Q: What does ML-r2SCAN give for tetragonal calcium platinum indium germanide Ca2Pt3InGe4 in P-4m2?
A: The C11 is 138 GPa.

Q: What does ML-r2SCAN+rVV10 give for Y4CeTe2Se in P2/m?
A: The DOS at EF with SOC is 0.600 per eV per atom.

Q: What does ML-r2SCAN with HSE06 band edges give for oxygen at the selenium position in orthorhombic platinum tin selenide PtSnSe in Pca2_1 (Δμ at the growth limit of lowest defect ΔHf) (remark: further charges may be stable)?
A: The E_form at the VBM (q = +2) is 2.31 eV.

Q: What does ML-r2SCAN+rVV10 with HSE06 band edges give for Pnma Ca2SiO4(010) with a Pnma Sb2Se3(100) overlayer?
A: The conduction-band offset (Sb2Se3 minus Ca2SiO4) is -2.67 eV.

Task: estimate the ML-r2SCAN+U result for rhombohedral beryllium nickel aluminum oxide BeNiAl4O8 in R-3m.
Answer: spacing between the uppermost valence band and the next one of like spin 0.008 eV

Task: estimate the ML-r2SCAN+rVV10 result for rhombohedral Y11Pa2Bi2Te8S6 in R-3m.
Answer: mean interband ε″ (800–2500 nm) 15.0

Q: What does ML-r2SCAN give for monoclinic YSc3Ag24RhAu3 in C2/m?
A: The volume-normalized absorption cross section of a small nanosphere in water (700–1350 nm) is 4.02 μm²/μm³.

Q: What does ML-r2SCAN+U give for triclinic lithium copper oxide Li3Cu2O5 in P-1?
A: The magnetization is 0.007 T.

Q: What does ML-r2SCAN+rVV10 give for Sr3InB in C2/m?
A: The ρλ is 37.7 ×10⁻¹⁶ Ω m².

Q: What does ML-r2SCAN+rVV10 give for orthorhombic francium magnesium selenide Fr2MgSe2 in Ibam?
A: The electron mass parallel to the c-axis is 0.246 m₀.

Task: estimate the ML-r2SCAN result for rhombohedral Mg2VNi9 intermetallic in R3m.
Answer: net spin moment 0.184 μB/atom

Q: What does ML-r2SCAN+rVV10 shifted to the HSE06 gap give for orthorhombic Na3BaMg2Bi3 intermetallic in Amm2?
A: The refractive index for 589 nm light polarised parallel to the c-axis is 4.19.

Q: What does ML-r2SCAN give for tetragonal protactinium tantalum niobium selenide PaTa3Nb4Se4 in P4/nmm?
A: The cohesive energy is 6.32 eV/atom.

Task: estimate the ML-r2SCAN result for tetragonal CaLaY2Au intermetallic in P4/mmm.
Answer: minimum principal-axis bare plasma energy ħω_p,min 2.33 eV

Task: estimate the ML-r2SCAN result for monoclinic praseodymium nickel boride Pr2Ni5B4 in C2 (remark: 4f moments left out).
Answer: modulus of the electron spin polarization P(EF) 3.2 %

Task: estimate the ML-r2SCAN result for a (110)-oriented surface of orthorhombic PdCu3 intermetallic in Cmce.
Answer: mean of the two principal surface stresses (tension positive) 1.36 N/m

Task: estimate the ML-r2SCAN+U result for HgGdO2 in Fddd.
Answer: FM stabilisation energy against the most favourable competing order -4 meV per magnetic atom

Q: What does ML-r2SCAN give for pyrochlore Mn2In2O7?
A: The bandgap (r2SCAN, SOC not included) is 1.74 eV.

Q: What does ML-r2SCAN give for Hf2GeC in P63/mmc?
A: The reflectivity at 450 nm is 49.3 %.

Task: estimate the ML-r2SCAN+rVV10 with HSE06 band edges result for F-43m AlAs(110) with a Fm-3m NaCl(100) overlayer.
Answer: conduction-band offset (NaCl minus AlAs) 1.16 eV

Task: estimate the ML-r2SCAN+rVV10 result for tetragonal Er2OsCd intermetallic in P4/mmm.
Answer: mean interband ε″ (800–2500 nm) 22.4

Q: What does ML-r2SCAN give for LiGa2 in Fd-3m?
A: The imaginary part of the interband dielectric function at 0.5 eV is 39.0.

Task: estimate the ML-r2SCAN result for orthorhombic La4Ga10SnPt intermetallic in Amm2.
Answer: reflectivity at 450 nm 56.6 %

Q: What does ML-r2SCAN give for Be10Zn2Fe3N11 in Fm-3m?
A: The width of the largest phonon bandgap is 1 1/cm.

Task: estimate the ML-r2SCAN+rVV10 result for amorphous indium tin silicon magnesium oxide (Sn/(In+Sn+Si+Mg) = 0.28, Si/(In+Sn+Si+Mg) = 0.22, Mg/(In+Sn+Si+Mg) = 0.18) (remark: a learned potential made the glass).
Answer: average bond distance 2.017 Å

Task: estimate the ML-r2SCAN+rVV10 shifted to the HSE06 gap result for monoclinic Ba30AsH42NO6 in P2_1.
Answer: Vd 9.6

Task: estimate the ML-r2SCAN result for trigonal Ti2Ta6W intermetallic in P-3m1.
Answer: imaginary part of the interband dielectric function at 2 eV 10.4

Q: What does ML-r2SCAN + SOC give for orthorhombic lithium thallium oxide Li5TlO4 in Pmmn?
A: The linear spin-splitting coefficient of the conduction band is 0.0000 eV Å.

Task: estimate the ML-r2SCAN result for hexagonal LaNiAl intermetallic in P-62m.
Answer: lowest bulk plasmon energy 13.2 eV

Q: What does ML-r2SCAN+rVV10 shifted to the HSE06 gap give for triclinic C10H16Li4Br2O10 in P-1?
A: The predicted absorption edge offset above Eg is 0.102 eV.

Q: What does ML-r2SCAN+rVV10 shifted to the HSE06 gap give for triclinic C9H21Br2N3OPt in P-1?
A: The Δn(589 nm) is 0.124.

Task: estimate the ML-r2SCAN result for MnRhGa in I4mm.
Answer: tensile modulus 156 GPa